Estimates from a network trained on simulations for materials that may not exist (not first-principles results).

monoclinic Cd₂ZnI₆ in P2₁/c / ML-vdW-DF3-opt2 / estimated band gap 2.22 eV
KLi2AgBr2O in P-1 / ML-r2SCAN+rVV10 / estimated band gap 2.72 eV